# Properties predicted by machine learning for known or invented materials (not calculations)

When orthorhombic KSb2S5 (space group Imm2, no. 44) is calculated with ML-r²SCAN+rVV10, the density is 3.35 g/cm³.